To the reader: each result here is what a machine-learned model estimates the named functional would give, not a calculation or measurement. Some random noise has been added.

The ML-estimated r2SCAN+rVV10 result for the separation energy per unit area (after relaxation, impurity kept on the side that minimizes the energy) of the interface between Ni(111) and ZrSiO4(101) (zircon structure) containing 0.45 ML of N (remark: this method failed a lab check: a work of adhesion's change between two substrates) is 1.1 J/m2.
Next is the first-neighbour pair formed by a vacancy left by a missing O atom and the Nb_i defect in Ga2O3 (C2/m), where ML-estimated HSE06 puts the binding energy (drop in energy from two distant neutral defects to one neutral pair) at 1.8 eV.
For the binding energy (cost of moving the two defects far apart, all species neutral) for a pair of adjacent defects in Ge (Fd-3m) comprising one Pd atom in place of a host Ge atom and one Al atom in place of a host Ge atom, the ML-estimated HSE06 value is 0.58 eV.
What does ML-estimated r2SCAN+rVV10 give for the film-substrate work of separation (including relaxation, with the impurity remaining on the surface where it is more stable) of a film of Ni(001) on RuO2(100) (rutile structure) with Cl at 1/3 monolayer coverage at the interface (remark: this method has passed no lab check, and failed one on pairs that react)? about 0.81 J/m2.
In ML-estimated HSE06, the pairing energy (isolated neutral defects minus neutral pair, positive if bound) associated with the C_i defect with Ba on the B sublattice as its nearest neighbour in zinc-blende BAs is 1.09 eV.
In this work, the relaxed interfacial work of separation for Cd(0001) on rock salt-type CaO(110) with a sheet density of 1.1e15 F atoms per cm² where the two meet (remark: not checked against measurements) at the ML-estimated r2SCAN level is 2.5 J/m2.
If ML-estimated HSE06 is used for the Fe_i defect held at a cluster of three Sb substituted next to a vacancy in Ge (Fd-3m) (remark: all defects neutral), the resulting incremental interstitial binding energy is about 2.8 eV.
Note that the ML-estimated HSE06 pair binding energy (energy of the isolated neutral defects minus that of the neutral pair) for substitutional Nb on the B site with substitutional S on the N site as its nearest neighbour in bulk hexagonal BN is 2.3 eV.
This section concerns Fe at an interstitial site held at the S4V cluster in silicon, whose interstitial detachment energy (cost of moving the added interstitial far from the cluster, all species neutral) in ML-estimated HSE06 is 1.06 eV.
If you need the pair stabilization energy (energy saved by combining two neutral defects into a neutral complex) for the 1NN complex of the P-on-Al substitution with a single F atom replacing As in AlAs, ML-estimated HSE06 gives 1.9 eV.
ML-estimated r2SCAN segregation energy per dopant atom for Sb at a site normally held by Si in the interfacial region of Ta3Sn (relaxed from COD 4123983)/Si(111) (remark: an idealized interface): -0.5 eV.
